According to ML-r2SCAN+rVV10, Zn5N3 (Imm2) has a shear modulus of 46.6 GPa.

At the ML-r²SCAN level, Ag2MgSiS4 (I-4) shows a shear modulus of 16.1 GPa.

At the ML-r²SCAN level, OMgRh (C2/m) shows a shear modulus of 80 GPa.

At the ML-r²SCAN level, Y4ScIn5 (P4/mmm) shows a shear modulus of 25.7 GPa.

According to ML-r2SCAN+rVV10, C4H4ZnN6S4 (C2/c) has a shear modulus of 7.6 GPa.

At the ML-r²SCAN level, Y(BH4)3 (yttrium(III) borohydride) (Fm-3c) shows a shear modulus of 18.2 GPa.

According to ML-r²SCAN, Th4Mo4Pd2Rh2C5 (C2/m) has a shear modulus of 69 GPa.

According to ML-r²SCAN, Ba5Mo5Si (P-6m2) has a shear modulus of 12.0 GPa.

At the ML-r²SCAN level, AlRh2Pt (P4/mmm) shows a shear modulus of 114 GPa.

According to ML-r2SCAN+rVV10, Cd3Se4 (Ama2) has a shear modulus of 11.8 GPa.

At the ML-r²SCAN level, In2Se (indium(I) selenide) (Pnma) shows a shear modulus of 11.4 GPa.

At the ML-r²SCAN level, LaSnGe (I41md) shows a shear modulus of 15.2 GPa.

According to ML-r²SCAN, K2ZnGaF7 (Imma) has a shear modulus of 29.9 GPa.

According to ML-r2SCAN+rVV10, Ti6TaPd9 (Pmma) has a shear modulus of 53 GPa.

At the ML-r²SCAN level, Y4AgAuS2 (P-62m) shows a shear modulus of 33.4 GPa.

According to ML-r²SCAN, La2AgAs3 (Fmmm) has a shear modulus of 32.1 GPa.